Estimates for ideal, clean interfaces

When I4/mmm NbPd3(001) on P63/mmc Os(0001) is calculated with ML-r2SCAN+rVV10, the work of separation is 5.5 J/m². We ran ML-r2SCAN+rVV10 on MAX-phase Zr2InN(0001) covered by hexagonal Ti(10-10) and found that its work of separation is 3.9 J/m². When Fm-3m Au(100) on Pm-3m ScAl3(100) is calculated with ML-r2SCAN+rVV10, the work of separation is 3.5 J/m². When Cmce CoGe2(110) on Im-3m Cr(110) is calculated with ML-r2SCAN+rVV10, the work of separation is 3.8 J/m².